We used a machine-learned model to estimate what the named method would give for every value below; these are not calculations or measurements. Some random noise has been added.

Checked the surrogate HSE06 association energy for neutral defects (positive if bound) for a substitutional yttrium atom neighboring a substitutional nickel atom in Si-I and got about 1.9 eV.
Entry for one Mg atom in place of a host Si atom at the interface of SiGe(001) with an overlayer of amorphous Si<sub>0.6</sub>Ca<sub>0.4</sub>O<sub>1.16</sub>N<sub>0.29</sub> (remark: an idealized interface; a learned potential made the glass): surrogate r²SCAN bulk-to-interface transfer energy (dopant energy at the best interface site minus that in the semiconductor) = -1.6 eV.
The surrogate r2SCAN+rVV10 data give the relaxed interfacial work of separation for the AgMg(110)/MoB<sub>2</sub>(10-14) (rhombohedral MoB<sub>2</sub> structure) interface after the addition of O at an areal density of 6.4 nm^-2 (remark: this method has passed no lab check, and failed one on pairs that react) as 2.5 J/m².
Our surrogate HSE06 estimate of the binding energy of the added interstitial for Ag at an interstitial site attached to a vacancy decorated with four In on adjacent substitutional sites in diamond cubic Si (Fd-3m) (remark: all defects neutral) is 1.79 eV.
Q: What is the surrogate r2SCAN+rVV10 impurity-modified work of separation for an interface holding 8.0 atoms of B per square nanometre between RuAl(110) and YF<sub>3</sub>(001) (β-YF3 structure) (remark: this method failed a lab check: a work of adhesion's change between two substrates)? A: 0.7 J/m².
The predicted bulk-to-interface segregation energy for one Al atom in an interstitial position located at the Si(111)/Au boundary (remark: an idealized interface), using surrogate r²SCAN, is -3.44 eV.
The binding energy (energy released on pairing) for neutral defects obtained with surrogate HSE06 for Li on Si's site next to N on Si's site in zinc-blende SiGe (F-43m, an ordered alloy) is 1.31 eV.
Density functional theory with surrogate r²SCAN puts the interfacial segregation energy (energy at the preferred interface site, taking the semiconductor interior as zero) for interstitial Cr at the buried interface of ZrSi<sub>2</sub>-covered Si(110) (remark: an idealized interface) at -2.04 eV.
Q: What is the surrogate r²SCAN work of separation (relaxed, with the impurity staying on whichever surface gives the lower energy) for Nb(110)/MoO<sub>2</sub>(010) (tugarinovite structure) with 3.7e14 atoms/cm² of P between film and substrate (remark: not checked against measurements)? A: 2.37 J/m².
Density functional theory with surrogate r²SCAN puts the interfacial dopant segregation energy for interstitial Co at the interface between Al (fcc) and Si(110) (remark: an idealized interface) at about -2.3 eV.
